compound & functional & Gibbs energy of GB segregation [eV] \\
\hline
beryllium in gold at 400 K & ML-r2SCAN & -0.52 \\